A fitted model's guesses for known or invented materials (not calculations)

According to ML-r2SCAN with HSE06 band edges, ScRh3/6H-SiC(0001) (remark: this method failed a lab check) has a hole barrier height of 1.69 eV. At the ML-r2SCAN with HSE06 band edges level, La3In on Si(001) (remark: this method failed a lab check) shows a hole barrier height of 0.99 eV.